# A fitted model's guesses for known or invented materials

formula & space group & functional & first moment of the normalized phonon density of states [cm^-1] \\
\hline
HfHg3Ge3BiTe6 & P-62m, hexagonal & ML-r²SCAN & 89 \\